# Estimates from a network trained on simulations for real and hypothetical materials

[ML-r²SCAN with HSE06 band edges] Cs2NaGdHF5 (P3m1), native Gd interstitial (Gd_i) (remark: further charges may be stable): transition level above valence band (0/-1) = 5.33 eV
[ML-r2SCAN] Sr3GaNi14P8 (R32): estimated band gap = 0.00 eV
[ML-r²SCAN with HSE06 band edges] PdSi on diamond(001) (remark: this method failed a lab check): electron barrier = 4.59 eV
[an ML model of a dielectric-dependent hybrid + spin-orbit coupling] potassium tantalate/LaSc0.5Lu0.5O3 heterojunction, strained to LaAlO3 (001) (remark: this method failed a lab check): hole barrier from the first layer into the second = -0.76 eV
[ML-HSE06] BeTeN2 (I-42d): electronic permittivity = 7.53
[ML-r2SCAN] Li3PSe4 (lithium tetraselenophosphate) (Pnma): electronic permittivity = 4.57
[ML-r²SCAN+U] CoCr2O6 (P4_2/mnm): formation energy = -1.68 eV per atom
[ML-HSE06] Cd7InP16 (P1), (1-10) surface, from the bulk band edges: ionization energy = 5.18 eV
[ML-r²SCAN with HSE06 band edges] La2O3 (lanthana) (P-3m1), substitutional Sb impurity at the O site (Sb_O), under the most favorable growth conditions for the defect (remark: further charges may be stable): formation energy with Fermi level in mid gap = 3.04 eV
[ML-r²SCAN+rVV10] In5Se6 (C2/m): formation energy = -0.64 eV per atom
[ML-r²SCAN on a learned potential's paths] Nb2RhC (R-3m), Rh hopping between interstitial positions, path: the easiest: migration barrier = 0.60 eV
[ML-r2SCAN] Zr3Al (210) (P4_2/n): surface energy = 1.86 J/m²